ML estimates for materials that may not exist:

At the ML-DFT (r2SCAN) level, Ga in dilute solid solution in Al shows a dissolution energy from the elemental solute of 0.30 eV. At the ML-DFT (r2SCAN) level, Ta3W (P4_2/mmc) shows a free-carrier plasma frequency of 5.12 eV.